Machine-learning estimates, not calculations

ML-estimated r2SCAN+rVV10 predicts that P-62m Pt2Ge(10-10) on Im-3m Mo(100) has a work of separation of 4.76 J m-2. ML-estimated r2SCAN+rVV10 gives Pnma Ni2Si(101) on P4/nmm HfSiS(001) a work of separation of 1.26 J m-2. ML-estimated r2SCAN+rVV10 gives the Ba2CaWO6 (112)/LaLuO3 (100) interface a work of separation of 2.48 J m-2. ML-estimated r2SCAN+rVV10 predicts that the Mg (0001)/Sr2ZnN2 (001) interface (remark: this method failed a lab check: work of separation) has a work of separation of 0.82 J m-2. ML-estimated r2SCAN+rVV10 predicts that the RhSi (001)/Pt (111) interface (remark: this method has passed no lab check, and failed one on pairs that react) has a work of separation of 3.5 J m-2. ML-estimated r2SCAN+rVV10 predicts that Fm-3m PrN(100) on Fd-3m Bi2Sn2O7(110) has a work of separation of 1.23 J m-2. ML-estimated r2SCAN+rVV10 predicts that Pm-3m SrTl(110) on P6/mmm AlB2(10-12) has a work of separation of 1.74 J m-2. ML-estimated r2SCAN+rVV10 predicts that the TaSb2 (20-1)/Fe (110) interface has a work of separation of 2.75 J m-2. ML-estimated r2SCAN+rVV10 gives the Fe2B (211)/CaZn2As2 (10-11) interface (remark: this method failed a lab check: work of separation) a work of separation of 1.29 J m-2. ML-estimated r2SCAN+rVV10 predicts that the Ba3SnO (100)/Cu3VSe4 (110) interface (remark: this method failed a lab check: work of separation) has a work of separation of 1.53 J m-2. ML-estimated r2SCAN+rVV10 predicts that P-3m1 AgScSe2(10-10) on F-43m GaP(111)B has a work of separation of 0.99 J m-2. ML-estimated r2SCAN+rVV10 gives the Pt (111)/Ni2B (101) interface a work of separation of 4.4 J m-2. ML-estimated r2SCAN+rVV10 gives the HfIr3 (111)/SrAg5 (0001) interface a work of separation of 3.04 J m-2. ML-estimated r2SCAN+rVV10 gives Pm-3m CoAl(110) on P6/mmm CoSn(10-10) a work of separation of 3.07 J m-2. ML-estimated r2SCAN+rVV10 predicts that Fddd TiSi2(010) on Pm-3m LaZn(110) has a work of separation of 2.4 J m-2. ML-estimated r2SCAN+rVV10 gives the TlCl (110)/KMgH3 (110) interface a work of separation of 0.7 J m-2.